Estimates, from a fitted model

Columns: ML-estimated band-gap energy [electron volts]; ML-estimated thermal conductivity k [W/(cm K)]
Cu₂Cd₀.₉₅Zn₀.₀₅SiS₄, 2.61 0.0163
Y1.69In0.31O3, 4.99 0.053
SiSb0.8Bi0.2, 0.80 0.061
Ce0.87Sm0.13O1.9, 3.17 0.071
LiI₀.₉₈Cl₀.₀₂, 6.03 0.0103
Zn₃Al₀.₂₃In₁.₇₇S₆, 3.03 0.0301
BaNi(ClO3)4, 4.81 0.0179
Cu₀.₄Ag₀.₆SbS₂ (Pnma), 1.48 0.0064
La₀.₇₅Nd₀.₂₅ZnAsS (P4/nmm), 0.90 0.0146
Se₀.₉S₀.₁, 1.96 0.0108
CuHf₀.₀₁Nb₀.₉₉N₂, 1.37 0.110
BaCrS₄, 1.45 0.0149
SrBiO₂(NO₃), 3.06 0.0119
HfS₁.₄₈Se₀.₅₂, 1.68 0.057
SbPRu, 0.59 0.140
Al₀.₁Ga₀.₉N, 3.55 0.320
SrAsS₃, 2.65 0.0107
KSb₉(Cd₂Se₉)₂, 1.22 0.0068
Gd2S2Si2O5, 4.37 0.0263
Ti₂H₆O, 1.85 0.091
ZrTe₆₆, 0.37 0.0159
Tm₀.₆₅Lu₀.₃₅VO₄, 3.64 0.063
La₃HoSe₆, 1.36 0.0098
Na₂ZnTe₂, 2.54 0.0106